Estimated by a model fitted to DFT

| compound | symmetry | system | theory | remark | result |
|---|---|---|---|---|---|
| beta-silicon nitride | P63/m | carbon at the silicon position paired with carbon at the silicon position | estimated hybrid DFT (HSE06) | shallow levels aren't counted | transition level above valence band (+2/+1) 0.05 eV |
| alpha-Al2O3 | R-3c | La on Al's site next to Sb on Al's site | ML-hybrid DFT (HSE06) | shallow levels aren't counted | transition level above valence band (+3/+2) 0.11 eV |
| 4H-silicon carbide | - | magnesium at the silicon position paired with interstitial nickel | estimated hybrid DFT (HSE06) | shallow levels aren't counted | transition level above valence band (0/-1) 1.44 eV |
| diamond cubic Si | Fd-3m | Pt on Si's site next to interstitial Ni | ML-estimated hybrid DFT (HSE06) | shallow levels aren't counted | transition level above valence band (+1/0) 0.25 eV |
| monoclinic HfO2 | P21/c | B on Hf's site next to interstitial K | ML-predicted hybrid DFT (HSE06) | shallow levels aren't counted | transition level above valence band (-1/-2) 5.07 eV |
| h-boron nitride | P63/mmc | lanthanum at the boron position paired with interstitial sodium | estimated hybrid DFT (HSE06) | shallow levels aren't counted | transition level above valence band (0/-1) 5.02 eV |
| diamond-cubic germanium | Fd-3m | boron substitutional paired with a chlorine substitutional | ML-estimated hybrid DFT (HSE06) | shallow levels aren't counted | transition level above valence band (+1/0) 0.49 eV |
| tetragonal hafnium silicate | I41/amd | fluorine at the oxygen position paired with iron at the hafnium position | ML-hybrid DFT (HSE06) | shallow levels aren't counted | transition level above valence band (-1/-3) 6.31 eV |
| alpha-quartz GeO2 | P3121 | Nb on Ge's site next to interstitial Na | ML-estimated hybrid DFT (HSE06) | shallow levels aren't counted | transition level above valence band (+1/0) 4.25 eV |
| zinc-blende ZnSe | - | germanium at the zinc position paired with scandium at the zinc position | ML-estimated hybrid DFT (HSE06) | shallow levels aren't counted | transition level above valence band (+3/+1) 1.04 eV |
| cuprite cuprous oxide | - | calcium at the copper position paired with interstitial nitrogen | ML-estimated hybrid DFT (HSE06) | shallow levels aren't counted | transition level above valence band (+1/0) 0.37 eV |
| zinc-blende gallium arsenide | F-43m | calcium at the gallium position paired with zinc at the gallium position | ML-hybrid DFT (HSE06) | shallow levels aren't counted | transition level above valence band (-1/-2) 0.29 eV |
| cubic diamond (carbon) | - | vacancy paired with interstitial cobalt | estimated hybrid DFT (HSE06) | shallow levels aren't counted | transition level above valence band (+1/0) 0.63 eV |
| monoclinic zirconia | P21/c | calcium at the zirconium position paired with selenium at the oxygen position | ML-hybrid DFT (HSE06) | shallow levels aren't counted | transition level above valence band (+4/+2) 0.67 eV |
| antiferrodistortive strontium titanate | - | carbon at the oxygen position paired with molybdenum at the strontium position | estimated hybrid DFT (HSE06) | shallow levels aren't counted | transition level above valence band (+1/0) 2.73 eV |
| 2H-tungsten disulfide | - | gallium at the tungsten position paired with selenium at the sulfur position | ML-hybrid DFT (HSE06) | shallow levels aren't counted | transition level above valence band (0/-1) 0.16 eV |
| alpha-quartz silica | P3221 | silver at the silicon position paired with zirconium at the silicon position | surrogate hybrid DFT (HSE06) | shallow levels aren't counted | transition level above valence band (0/-1) 1.66 eV |
| rutile tin dioxide | - | aluminum at the tin position paired with titanium at the tin position | ML-estimated hybrid DFT (HSE06) | shallow levels aren't counted | transition level above valence band (0/-1) 0.97 eV |
| hexagonal lanthanum oxide | - | zinc at the lanthanum position paired with interstitial hydrogen | surrogate hybrid DFT (HSE06) | shallow levels aren't counted | transition level above valence band (-2/-4) 5 eV |
| zinc-blende SiGe | F-43m | gold at the silicon position paired with interstitial cobalt, an ordered alloy | estimated hybrid DFT (HSE06) | shallow levels aren't counted | transition level above valence band (0/-1) 0.62 eV |
| sinoite (disilicon dinitride oxide) | - | copper at the silicon position paired with manganese at the silicon position | estimated hybrid DFT (HSE06) | shallow levels aren't counted | transition level above valence band (+1/0) 0.49 eV |
| rhombohedral perovskite lanthanum aluminate | - | gallium at the oxygen position paired with magnesium at the lanthanum position | ML-hybrid DFT (HSE06) | shallow levels aren't counted | transition level above valence band (+4/+2) 2.08 eV |
| B3 aluminum arsenide | - | hafnium at the aluminum position paired with selenium at the arsenic position | ML-estimated hybrid DFT (HSE06) | shallow levels aren't counted | transition level above valence band (+2/+1) 1.34 eV |
| wurtzite aluminum nitride | P63mc | chlorine at the nitrogen position paired with interstitial lithium | ML-predicted hybrid DFT (HSE06) | shallow levels aren't counted | transition level above valence band (+1/0) 5.44 eV |